ML-r2SCAN meta-GGA gives VSe in P-6m2, no. 187 an absorption cross section per particle volume (C_abs/V) for a small sphere immersed in water, 700 to 1350 nm of 6.29 μm²/μm³.

ML-r2SCAN meta-GGA gives Al5Ru6Rh in Immm, no. 71 an elastic tensor component C12 of 162 GPa.

ML-r2SCAN+rVV10 predicts that Zn4CaSr3Ba4P8 in Cmc21, no. 36 has a predicted lowest direct bandgap of 0.71 eV.